hexagonal BeO (11-20)/orthorhombic K2SO4 (010)
functional: ML-r²SCAN+rVV10 with HSE06 band edges
Ev(film) - Ev(substrate): 0.40 eV

F-43m BeTe(111)B on Cmcm InVO4(011)
functional: ML-r²SCAN+rVV10 with HSE06 band edges
Ev(film) - Ev(substrate): 3.27 eV